Task: estimate the ML-r2SCAN+rVV10 with HSE06 band edges result for the antifluorite Mg2Si (111)/cubic BaF2 (111) interface, fit 3.
Answer: valence band discontinuity ΔEv (positive if higher in the film) 6.84 eV

Task: estimate the ML-r2SCAN+rVV10 with HSE06 band edges result for the tetragonal ZnF2 (100)/wurtz-stannite Cu2CdSiS4 (010) interface.
Answer: valence band discontinuity ΔEv (positive if higher in the film) -3.98 eV

Q: What does ML-r2SCAN+rVV10 with HSE06 band edges give for the half-Heusler YNiSb (110)/monoclinic Ba3As14 (010) interface?
A: The valence band discontinuity ΔEv (positive if higher in the film) is 0.90 eV.

Q: What does ML-r2SCAN+rVV10 with HSE06 band edges give for the cubic ZnSe (100)/tetragonal Ba2CaWO6 (001) interface?
A: The valence band discontinuity ΔEv (positive if higher in the film) is 1.94 eV.

Task: estimate the ML-r2SCAN+rVV10 with HSE06 band edges result for the monoclinic Ag2ZnSiO4 (010)/cubic InP (110) interface.
Answer: valence band discontinuity ΔEv (positive if higher in the film) -1.16 eV

Q: What does ML-r2SCAN+rVV10 with HSE06 band edges give for the hexagonal BaAgSb (10-10)/tetragonal SnO2 (110) interface, fit 2?
A: The valence band discontinuity ΔEv (positive if higher in the film) is 3.74 eV.

Task: estimate the ML-r2SCAN+rVV10 with HSE06 band edges result for the aragonite-type LaBO3 (101)/cubic RuSi (110) interface.
Answer: valence band discontinuity ΔEv (positive if higher in the film) -3.42 eV

Task: estimate the ML-r2SCAN+rVV10 with HSE06 band edges result for the monoclinic HfO2 (10-1)/cubic BP (110) interface.
Answer: valence band discontinuity ΔEv (positive if higher in the film) -3.08 eV

Task: estimate the ML-r2SCAN+rVV10 with HSE06 band edges result for Fd-3m MgSc2S4(100) on P63/mmc MoTe2(0001).
Answer: valence band discontinuity ΔEv (positive if higher in the film) -1.83 eV

Task: estimate the ML-r2SCAN+rVV10 with HSE06 band edges result for the cubic antiperovskite Ca3PN (110)/antifluorite Na2Te (111) interface.
Answer: valence band discontinuity ΔEv (positive if higher in the film) 2.12 eV

Q: What does ML-r2SCAN+rVV10 with HSE06 band edges give for Pnnm FeP2(010) on P21/c TaON(11-1)?
A: The valence band discontinuity ΔEv (positive if higher in the film) is 1.18 eV.

Task: estimate the ML-r2SCAN+rVV10 with HSE06 band edges result for the chalcopyrite CuAlTe2 (001)/orthorhombic BiInO3 (110) interface.
Answer: valence band discontinuity ΔEv (positive if higher in the film) 1.82 eV

Q: What does ML-r2SCAN+rVV10 with HSE06 band edges give for the CaFe2O4-type SrY2O4 (100)/monoclinic Lu2SiO5 (10-1) interface?
A: The valence band discontinuity ΔEv (positive if higher in the film) is 1.01 eV.

Task: estimate the ML-r2SCAN+rVV10 with HSE06 band edges result for the orthorhombic Na2PtO2 (001)/cubic CdTe (100) interface.
Answer: valence band discontinuity ΔEv (positive if higher in the film) 0.28 eV

Q: What does ML-r2SCAN+rVV10 with HSE06 band edges give for the cubic Mg2Ge (110)/palmierite-type Ba3P2O8 (0001) interface?
A: The valence band discontinuity ΔEv (positive if higher in the film) is 3.73 eV.

Task: estimate the ML-r2SCAN+rVV10 with HSE06 band edges result for I4/mmm Sm2O2Te(103) on P-3m1 Hf2N2S(0001) (remark: 4f levels left out).
Answer: valence band discontinuity ΔEv (positive if higher in the film) 0.56 eV

Q: What does ML-r2SCAN+rVV10 with HSE06 band edges give for the orthorhombic BaCl2 (001)/cubic GaP (100) interface?
A: The valence band discontinuity ΔEv (positive if higher in the film) is -3.08 eV.

Task: estimate the ML-r2SCAN+rVV10 with HSE06 band edges result for the rhombohedral La4Ti3O12 (01-12)/orthorhombic BaCO3 (100) interface.
Answer: valence band discontinuity ΔEv (positive if higher in the film) 0.54 eV

Task: estimate the ML-r2SCAN+rVV10 with HSE06 band edges result for the cubic GaAs (111)B/fergusonite GdNbO4 (010) interface (remark: 4f levels left out).
Answer: valence band discontinuity ΔEv (positive if higher in the film) 4.24 eV

Q: What does ML-r2SCAN+rVV10 with HSE06 band edges give for the tetragonal LaOCl (001)/rhombohedral AlF3 (01-12) interface?
A: The valence band discontinuity ΔEv (positive if higher in the film) is 4.64 eV.

Q: What does ML-r2SCAN+rVV10 with HSE06 band edges give for the tetragonal BaHfN2 (001)/tetragonal K2HgO2 (001) interface?
A: The valence band discontinuity ΔEv (positive if higher in the film) is 2.38 eV.

Q: What does ML-r2SCAN+rVV10 with HSE06 band edges give for the cubic MgTe2 (100)/cubic BaZrO3 (110) interface?
A: The valence band discontinuity ΔEv (positive if higher in the film) is 2.71 eV.

Task: estimate the ML-r2SCAN+rVV10 with HSE06 band edges result for the orthorhombic LaAsTe (100)/tetragonal BaO2 (001) interface.
Answer: valence band discontinuity ΔEv (positive if higher in the film) 2.85 eV

Task: estimate the ML-r2SCAN+rVV10 with HSE06 band edges result for the hexagonal Na3P (10-10)/TiO2 (100) (P4_2/mnm) interface.
Answer: valence band discontinuity ΔEv (positive if higher in the film) 2.71 eV